Estimated by a model fitted to DFT

{"formula": "aluminum antimonide (111)B/gallium antimonide (111)B interface", "xc": "ML-estimated r2SCAN+rVV10", "work of separation [J/m²]": 1.46}
{"formula": "ScRh3(100)/TmMg(110) interface", "xc": "ML-estimated r2SCAN+rVV10", "work of separation [J/m²]": 4.32}
{"formula": "indium(001)/silica(100) [P41212] interface", "xc": "ML-estimated r2SCAN+rVV10", "remark": "this method failed a lab check: work of separation", "work of separation [J/m²]": 1.63}
{"formula": "neodymium metaborate (10-1)/sodium lutetium sulfide (10-14) interface", "xc": "ML-estimated r2SCAN+rVV10", "work of separation [J/m²]": 0.68}
{"formula": "YIr2(100)/indium monotelluride (110) interface", "xc": "ML-estimated r2SCAN+rVV10", "work of separation [J/m²]": 2.02}
{"formula": "nickel monosilicide (001)/ruthenium dioxide (100) interface", "xc": "ML-estimated r2SCAN+rVV10", "work of separation [J/m²]": 2.96}
{"formula": "tantalum disilicide (10-11)/Ta6S(001) interface", "xc": "ML-estimated r2SCAN+rVV10", "work of separation [J/m²]": 5.01}
{"formula": "discandium carbide (0001)/titanium monoxide (20-1) interface", "xc": "ML-estimated r2SCAN+rVV10", "work of separation [J/m²]": 2.07}
{"formula": "Zr2Ni(101)/TbHg(100) interface", "xc": "ML-estimated r2SCAN+rVV10", "work of separation [J/m²]": 2.98}
{"formula": "platinum diarsenide (100)/CuRhO2(01-12) interface", "xc": "ML-estimated r2SCAN+rVV10", "work of separation [J/m²]": 1.92}
{"formula": "cobalt monosilicide (111)/TiIr3(111) interface", "xc": "ML-estimated r2SCAN+rVV10", "work of separation [J/m²]": 4.43}
{"formula": "cobalt aluminide (110)/boron arsenide (110) interface", "xc": "ML-estimated r2SCAN+rVV10", "remark": "this method failed a lab check: work of separation", "work of separation [J/m²]": 2.46}
{"formula": "P-31m Li2ZrF6(10-10) on P2/c ZnWO4(010)", "xc": "ML-estimated r2SCAN+rVV10", "work of separation [J/m²]": 0.84}
{"formula": "ditantalum nitride (10-10)/zinc fluoride (110) interface", "xc": "ML-estimated r2SCAN+rVV10", "remark": "this method failed a lab check: work of separation", "work of separation [J/m²]": 1.95}
{"formula": "nickel(II) sulfide (10-11)/magnesium metavanadate (001) interface", "xc": "ML-estimated r2SCAN+rVV10", "remark": "this method failed a lab check: work of separation", "work of separation [J/m²]": 0.59}
{"formula": "titanium(10-10)/ZrIr3(111) interface", "xc": "ML-estimated r2SCAN+rVV10", "work of separation [J/m²]": 5.69}